About these data: all values are estimated by a machine-learned model of the named method and are neither calculated nor measured. Some random noise has been added.

In the case of a layer of NiAl(110) on a substrate of bixbyite-type Sc2O3(110) with C at 10.3 atoms per nm² sandwiched between them (remark: not checked against measurements), the relaxed work of separation from ML-predicted r2SCAN is 1.8 J/m².
ML-predicted r2SCAN work of separation (relaxed separated slabs minus the joined interface, per unit area, with the impurity on its preferred side) for Os(0001)/TiO2(100) (rutile structure) with an amount of H equivalent to 2/3 ML between film and substrate (remark: not checked against measurements): 0.11 J/m2.
For the Ru(0001)/B-ended HfB2(0001) (aluminium diboride structure) stack with 1.7e14 atoms/cm² of N between the layers (remark: not checked against measurements), the ML-predicted r2SCAN relaxed work of adhesion is 3.6 J/m2.
ML-predicted r2SCAN+rVV10 puts the relaxed interfacial work of separation for an interface holding an amount of Ti equivalent to 0.62 ML between Ta(110) and anti-rutile-type Ti2N(111) (remark: this method has passed no lab check, and failed one on pairs that react) at 3.2 J/m2.
